Cmc21 HfGeTe4(010) on I4/mmm In(001) | ML-r²SCAN+rVV10 (remark: this method failed a lab check) | work of separation: 0.43 J/m²
fcc Cu(110) with a C15 NdMg2(110) overlayer, lattice match 4 | ML-r²SCAN+rVV10 (remark: this method failed a lab check) | work of separation: 2.71 J/m²
cubic BeSe(100) with a cubic YSb(100) overlayer | ML-r²SCAN+rVV10 (remark: this method failed a lab check) | work of separation: 0.74 J/m²
cubic Ge(111) with a cubic Co2MnSi(111) overlayer | ML-r²SCAN+rVV10 (remark: this method failed a lab check) | work of separation: 3.31 J/m²
cubic HfO2(111) with an orthorhombic Bi2TeO6(110) overlayer | ML-r²SCAN+rVV10 (remark: this method failed a lab check) | work of separation: 1.42 J/m²
P4/mmm Sr2Nb5O9(001) on Pm-3m ZrRu(110) | ML-r²SCAN+rVV10 (remark: this method failed a lab check) | work of separation: 2.15 J/m²
Pm-3m ThTe(111) on P63/mmc Er(0001) | ML-r²SCAN+rVV10 (remark: this method failed a lab check) | work of separation: 2.19 J/m²
C2/c Pd5B2(201) on Fm-3m Ir(110) | ML-r²SCAN+rVV10 (remark: this method failed a lab check) | work of separation: 4.39 J/m²